{"compound": "trigonal GaAlSeS", "space_group": "P3m1", "system": "(10-11) face", "method": "ML-r²SCAN+rVV10", "ionization energy [eV]": 5.84}
{"compound": "MgAl2In2Sb4Te", "space_group": "I4mm", "system": "(110) surface", "method": "ML-r²SCAN+rVV10", "ionization energy [eV]": 4.98}
{"compound": "KMnH3", "space_group": "Pnma", "system": "(101) surface", "method": "ML-r²SCAN+rVV10", "ionization energy [eV]": 2.71}
{"compound": "trigonal bismuth lanthanum sulfide Bi4La2S9", "space_group": "P-3c1", "system": "(0001) face", "method": "ML-r²SCAN+rVV10", "ionization energy [eV]": 5.10}
{"compound": "orthorhombic radium vanadium oxide RaV2O6", "space_group": "Pbam", "system": "(1 1 1) face", "method": "ML-r²SCAN+rVV10", "ionization energy [eV]": 6.80}
{"compound": "Rb3NiF5", "space_group": "P-1", "system": "(301) surface", "method": "ML-DFT (r2SCAN)", "ionization energy [eV]": 4.47}
{"compound": "trigonal YBaIO6", "space_group": "P312", "system": "(11-20) face", "method": "ML-DFT (r2SCAN)", "ionization energy [eV]": 6.39}
{"compound": "monoclinic scandium gallium nitride ScGaN2", "space_group": "P2/m", "system": "(0 0 1) face", "method": "ML-DFT (r2SCAN)", "ionization energy [eV]": 5.18}
{"compound": "triclinic Nb2SiO7", "space_group": "P-1", "system": "(2 1 1) face", "method": "ML-r²SCAN+rVV10", "ionization energy [eV]": 7.70}
{"compound": "Zn2Al2S5", "space_group": "I-4m2", "system": "(116) surface", "method": "ML-DFT (r2SCAN)", "ionization energy [eV]": 6.46}
{"compound": "scheelite-type KRuO4", "system": "(0 0 1) face", "method": "ML-DFT (r2SCAN)", "ionization energy [eV]": 5.43}
{"compound": "hexagonal Tb3CuSiSe7", "space_group": "P63", "system": "(11-20) face", "method": "ML-DFT (r2SCAN)", "remark": "4f levels left out", "ionization energy [eV]": 4.52}
{"compound": "Sc2O2(SeO3)", "space_group": "P21/c", "system": "(11-1) surface", "method": "ML-DFT (r2SCAN)", "ionization energy [eV]": 6.80}
{"compound": "MgCdSiS4", "space_group": "I-4", "system": "(120) surface", "method": "ML-r²SCAN+rVV10", "ionization energy [eV]": 6.52}
{"compound": "tetragonal strontium manganese oxide SrMn4O5", "space_group": "I-4", "system": "(1 2 1) face", "method": "ML-r²SCAN+U", "ionization energy [eV]": 3.72}
{"compound": "triclinic Zn3SiWO7", "space_group": "P1", "system": "(0 1 1) face", "method": "ML-DFT (r2SCAN)", "ionization energy [eV]": 5.46}
{"compound": "cubic cadmium zinc selenide Cd3ZnSe4", "space_group": "P-43m", "system": "(1 0 0) face", "method": "ML-r²SCAN+rVV10", "ionization energy [eV]": 5.70}
{"compound": "Ba2PN3", "space_group": "Cc", "system": "(010) surface", "method": "ML-DFT (r2SCAN)", "ionization energy [eV]": 1.80}
{"compound": "monoclinic Ge2Se3", "space_group": "C2", "system": "(1 0 0) face", "method": "ML-DFT (r2SCAN)", "ionization energy [eV]": 5.78}
{"compound": "rhombohedral rubidium scandium oxide RbScO2", "space_group": "R-3m", "system": "(10-14) face", "method": "ML-DFT (r2SCAN)", "ionization energy [eV]": 3.61}
{"compound": "tetragonal Li2MgGeTe4", "space_group": "I-4", "system": "(1 0 0) face", "method": "ML-r²SCAN+rVV10", "ionization energy [eV]": 5.46}
{"compound": "tetragonal barium calcium titanium oxide BaCaTi2O6", "space_group": "P4mm", "system": "(1 1 0) face", "method": "ML-DFT (r2SCAN)", "ionization energy [eV]": 6.11}
{"compound": "cubic Na4Ba(CN2)3", "space_group": "Im-3m", "system": "(1 0 0) face", "method": "ML-DFT (r2SCAN)", "ionization energy [eV]": 3.25}
{"compound": "SrCu2S2", "space_group": "I4/mmm", "system": "(001) surface", "method": "ML-DFT (r2SCAN)", "ionization energy [eV]": 2.15}
{"compound": "CuSiO3", "space_group": "C2/m", "system": "(20-1) surface", "method": "ML-r²SCAN+U+rVV10", "ionization energy [eV]": 7.02}
{"compound": "LiPN2", "space_group": "I-42d", "system": "(110) surface", "method": "ML-r²SCAN+rVV10", "ionization energy [eV]": 6.29}
{"compound": "Cd2GeS4", "space_group": "I-42m", "system": "(301) surface", "method": "ML-DFT (r2SCAN)", "ionization energy [eV]": 6.50}
{"compound": "triclinic SrTiGeO5", "space_group": "P-1", "system": "(1 1 0) face", "method": "ML-r²SCAN+U", "ionization energy [eV]": 6.84}
{"compound": "Fe2Se2(TeSe3)", "space_group": "P21/c", "system": "(21-2) surface", "method": "ML-r²SCAN+U", "ionization energy [eV]": 5.33}
{"compound": "LaAuOTe", "space_group": "P4/nmm", "system": "(001) surface", "method": "ML-DFT (r2SCAN)", "ionization energy [eV]": 5.21}
{"compound": "monoclinic SnGe7Te8S8", "space_group": "P21/c", "system": "(0 0 1) face", "method": "ML-r²SCAN+rVV10", "ionization energy [eV]": 5.62}
{"compound": "BeCaB9", "space_group": "C2/m", "system": "(310) surface", "method": "ML-DFT (r2SCAN)", "ionization energy [eV]": 4.08}